{"formula": "a-Si0.55Ca0.45O0.96N0.39", "xc": "ML-r²SCAN+rVV10", "remark": "a learned potential made the glass", "energy of formation [eV atom⁻¹]": -2.63}
{"formula": "Al2InLa", "sg": "Fm-3m, No. 225", "case": "(100) surface plane", "xc": "ML-DFT-r2SCAN", "E_surf [J m-2]": 0.77}